Estimated by a model fitted to DFT

estimated HSE06 predicts that a vacancy–Ag defect pair (Va_C–Ag_C) in zincblende silicon carbide has an association energy for (Ag_C-Va_C)[2+] formed from Ag_C[0] + Va_C[2+] (> 0 is attractive) of 2.5 eV.
ML-HSE06 gives a Cl–Mo defect pair (Cl_i–Mo_Ga) in CuAu-I ordered InGaAs2 (chemically ordered alloy) an association energy for neutral pair from neutral constituents (> 0 is attractive) of 0.87 eV.
ML-predicted HSE06 gives an O–As defect pair (O_i–As_N) in β-silicon nitride (P6_3/m, No. 176) (remark: shallow levels aren't counted) a trap level Et − Ev (2-/0) of 3.16 eV.
ML-HSE06 predicts that a Sr–Ag defect pair (Sr_Si–Ag_Zr) in zircon (ZrSiO4) (remark: shallow levels aren't counted) has a trap level Et − Ev (2-/-) of 1.99 eV.
ML-estimated r2SCAN predicts that diffusion of interstitial F in bixbyite scandium oxide (Ia-3, No. 206) (q = +1) has a migration barrier of 2.16 eV.
ML-predicted HSE06 predicts that a P–La defect pair (P_O–La_Hf) in monoclinic hafnium oxide (P2_1/c, No. 14) (remark: shallow levels aren't counted) has a trap level Et − Ev (2+/4+) of 2.12 eV.
ML-predicted HSE06 gives P on Ga's site next to Zn on Ga's site in zinc-blende GaAs (F-43m) an association energy for neutral pair from neutral constituents (> 0 is attractive) of 1.25 eV.
ML-predicted HSE06 gives Al on Ge's site next to Zr on Ge's site in rutile GeO2 (P42/mnm) (remark: shallow levels aren't counted) a trap level Et − Ev (-/0) of 0.33 eV.
estimated r2SCAN predicts that diffusion of interstitial Mo in zincblende gallium phosphide (F-43m, No. 216) (q = +1) has a migration barrier of 1.21 eV.
estimated HSE06 predicts that a Cu–Al defect pair (Cu_i–Al_Zr) in monoclinic zirconia (remark: shallow levels aren't counted) has a trap level Et − Ev (0/+) of 2.78 eV.
ML-r2SCAN predicts that Nb migration by the interstitial mechanism in LaAlO3 (R-3c) (rhombohedral, charge +3) has a migration barrier of 2.17 eV.
ML-predicted HSE06 gives a Ni–Li defect pair (Ni_i–Li_Si) in diamond cubic silicon (Fd-3m, No. 227) (remark: shallow levels aren't counted) a trap level Et − Ev (-/0) of 0.53 eV.